Approximate values: calculated results with some random noise added.

Note on O substituting for As or P at the In0.5Ga0.5As/InP(001) interface (1.43×10¹⁴ atoms/cm²): relative energy (P site in bulk-like InP vs. main interface site) with approximate HSE06 is about 0.03 eV.
Property: relative energy (In site in bulk-like InP vs. main interface site); system: Zn in place of Ga or In at the interface of In0.5Ga0.5As on InP(001) (1.43×10¹⁴ per cm²); approximate HSE06 value: 0.3 eV.
Within approximate HSE06, the energy difference ΔE for Si-site substitution in the first Si atomic layer, measured from the main interface site for the GaP/Si(001) heterojunction with In replacing an interfacial Si atom (1.69×10¹⁴ atoms/cm²) comes to -0.02 eV.
With exchange and correlation described by approximate HSE06, the ΔE (interstitial in In0.5Al0.5P interior minus main interface site) for In0.5Al0.5P on In0.5Ga0.5P(001) with H incorporated interstitially at the interface (1.55×10¹⁴ atoms/cm²) is about 0.0 eV.
For Te replacing Ge or Si at the interface between Ge and the Si(110) substrate (1.59×10¹⁴ atoms/cm²), approximate r2SCAN gives the energy on the substitutional site in the interior of Ge relative to the main interface site as about 0.0 eV.
In approximate HSE06, the energy change on moving the impurity from the main interface site to the Ga site in the second atomic layer of Al0.25Ga0.75N associated with In substituting for Al or Ga at the Al0.25Ga0.75N/GaN(0001) interface (2.85×10¹⁴ atoms/cm²) is 0.00 eV.
Checked the approximate r2SCAN relative energy E_rel at the gallium site in the 4th atomic plane of GaSb (main interface site as reference) for Sc in place of Ga at the interface of InAs on GaSb(001) (1.33×10¹⁴ per cm²) and got 0.05 eV.
In approximate HSE06, the relative energy (Al site in bulk-like AlAs vs. main interface site) associated with B substituting for Al or Ga at the AlAs/GaAs(001) interface (1.56×10¹⁴ atoms/cm²) is about 0.06 eV.
